{"compound": "Zr2Mn3Ir", "space_group": "R-3m", "method": "ML-PBEsol", "phonon-limited resistivity at 300 K [μΩ cm]": 79}
{"compound": "LaCu9Au4", "space_group": "I4/mcm", "method": "ML-PBEsol", "phonon-limited resistivity at 300 K [μΩ cm]": 15.1}
{"compound": "In2Sb", "space_group": "Cccm", "method": "ML-PBEsol+SOC", "phonon-limited resistivity at 300 K [μΩ cm]": 26.9}
{"compound": "La3AsS2", "space_group": "Immm", "method": "ML-PBEsol", "phonon-limited resistivity at 300 K [μΩ cm]": 16.6}
{"compound": "CaLa11", "space_group": "Cmme", "method": "ML-r²SCAN", "phonon-limited resistivity at 300 K [μΩ cm]": 123}
{"compound": "AcLa3Hf3InN8", "space_group": "P3m1", "method": "ML-r²SCAN", "phonon-limited resistivity at 300 K [μΩ cm]": 56}
{"compound": "Ca7TiAg16Au8", "space_group": "Fmm2", "method": "ML-r²SCAN", "phonon-limited resistivity at 300 K [μΩ cm]": 24.0}
{"compound": "Sc5Co4Ir", "space_group": "P4/mmm", "method": "ML-r²SCAN", "phonon-limited resistivity at 300 K [μΩ cm]": 8.5}